A fitted model's guesses for real and hypothetical materials:

With ML-r2SCAN+rVV10 shifted to the HSE06 gap, we obtain for C12H14N2O4SZn in P-1 a double refraction at long wavelengths of 0.33.